Estimated by a model fitted to DFT

{"formula": "V3S(100) (I-42m) deposited on Ta3B2(110) (P4/mbm)", "xc": "ML-predicted r2SCAN+rVV10", "W_sep [J m⁻²]": 4.64}
{"formula": "FePt(001) (P4/mmm) deposited on Cu6Sn5(001) (C2/c)", "xc": "ML-predicted r2SCAN+rVV10", "W_sep [J m⁻²]": 3.4}
{"formula": "Fm-3m TiC(100) on Pm-3m Sc3InN(110)", "xc": "ML-predicted r2SCAN+rVV10", "W_sep [J m⁻²]": 1.96}
{"formula": "Ce(111)–delafossite-type PdCoO2(01−12) interface", "xc": "ML-predicted r2SCAN+rVV10", "remark": "this method has passed no lab check, and failed one on pairs that react", "W_sep [J m⁻²]": 3.45}
{"formula": "HfRu(100) (Pm-3m) deposited on YNi2(100) (Fd-3m)", "xc": "ML-predicted r2SCAN+rVV10", "W_sep [J m⁻²]": 3.89}
{"formula": "PrH2(110) (Fm-3m) deposited on Co2AlSi2(01-11) (P-3m1)", "xc": "ML-predicted r2SCAN+rVV10", "W_sep [J m⁻²]": 2.13}
{"formula": "Nb3Sn(110) (Pm-3n) deposited on Na(100) (Im-3m)", "xc": "ML-predicted r2SCAN+rVV10", "W_sep [J m⁻²]": 1.18}
{"formula": "Pt5Se4(001) (P2_1/c) deposited on TiW(100) (Fd-3m) [bcc (100)]", "xc": "ML-predicted r2SCAN+rVV10", "W_sep [J m⁻²]": 3.18}